Estimated by a model fitted to DFT

Fd-3m ZnRh2O4(111) on Pnnm InS(101) | ML-r2SCAN+rVV10 | interfacial work of separation: 2.1 J/m2